Formula	Space group	System	Method	Remark	(-/0) thermodynamic transition level above the valence band edge [eV]
HgMgSe₂	#122	Li atom occupying a Mg lattice site (Li_Mg)	ML-r2SCAN+rVV10 with HSE06 band edges	further charges may be stable	0.26
CaO	#225	As atom occupying an O lattice site (As_O)	ML-PBE0	further charges may be stable	3.39
InBe₈Mg₇S₁₆	#81	vacant Be site (Va_Be)	ML-DFT-HSE06	further charges may be stable	0.66
DyB₂O₄Cl	#145	O antisite on the Cl site (O_Cl)	ML-r2SCAN with HSE06 band edges	further charges may be stable; 4f levels left out	2.13
SrSnS3	Pnma	Sb on Sn's site	ML-DD-RSH-CAM	further charges may be stable	1.33
GaNdBaO₄	#19	Mg atom occupying a Ga lattice site (Mg_Ga)	ML-DFT-HSE06	further charges may be stable; 4f levels left out	0.85
NbLaNaKO₅	#129	Ti atom occupying a Nb lattice site (Ti_Nb)	ML-r2SCAN with HSE06 band edges	further charges may be stable	1.31
Sn₂GaK₅	#11	Mg atom occupying a Ga lattice site (Mg_Ga)	ML-DFT-HSE06	further charges may be stable	0.49